Output of a DFT surrogate for known or invented materials (not simulated directly).

We ran ML-r2SCAN on Sc3Mg2CrS8 (R-3m) and found that its hole mass is 1.68 m_e.
We ran ML-r2SCAN+U on Zn4CrO8 (I222) and found that its hole mass is 3.17 m_e.
When Cu2CdSiS4 (I-42m) is calculated with ML-r2SCAN+rVV10, the hole mass is 1.11 m_e.
We ran ML-r2SCAN on Rb2PbAs2O7 (Imm2) and found that its hole mass is 3.02 m_e.
We ran ML-r2SCAN on P3N6Cl2O21F (C2) and found that its hole mass is 16.5 m_e.
When CdMo4N10H10Br2 (P-1) is calculated with ML-r2SCAN+rVV10, the hole mass is 4.5 m_e.
When BeO2 (Pa-3) is calculated with ML-r2SCAN, the hole mass is 1.80 m_e.
We ran ML-r2SCAN+rVV10, averaged at 300 K on Sr9Ta3Nb2Au2F53 (P-1) and found that its mean hole mass is 26.9 mₑ.
When Ca2YCu2NiO7 (P21) is calculated with ML-r2SCAN+U, the hole mass is 0.75 m_e.
When SrCa2Te2SeO12 (C2/m) is calculated with ML-r2SCAN+U, the hole mass is 4.3 m_e.
When Ce2Se4O11 (C2/c) is calculated with ML-r2SCAN, the hole mass is 48 m_e.
We ran ML-r2SCAN+rVV10 on KNaIn6Cl8 (R3m) and found that its hole mass is 1.42 m_e.